Estimates, from a fitted model

Columns: ML-estimated band-gap energy [eV]; ML-estimated total thermal conductivity [W m⁻¹ K⁻¹]
Cs0.165Cu0.385Ag0.4InTe2 0.90, 0.9
O8W3Zn2 1.81, 4.8
MnSm0.05Y0.95O3 1.33, 2.9
Tb3Bi6H2S12I5 1.31, 0.50
Co2.85Cu0.15S4 0.37, 6.0
Sr0.94Eu0.06CaSi 1.12, 1.4
B0.75Al0.25As 1.78, 140
Fe0.1In0.9I 1.61, 0.45
Cs2Lu2Sb2Se9 1.48, 0.57
Cd0.77Hg0.23Se 0.95, 1.6
InAs0.83P0.17 0.52, 10
Na2.5Y0.19Nb0.81Cl6 1.95, 0.71
Ga1.35Al0.65O3 [C2/m] 5.35, 12
Na4SiTe4 2.24, 0.74
InSb0.93P0.07 0.19, 5.8
Li0.6Sn1.8Ge0.2As2 0.72, 1.6